Estimated by a model fitted to DFT

| Crystal | Functional | Work of separation [J m⁻²] |
|---|---|---|
| orthorhombic Ca<sub>2</sub>SiO<sub>4</sub> (100)/rhombohedral SrNiF<sub>6</sub> (11-20) stack | estimated r2SCAN+rVV10 | 0.9 |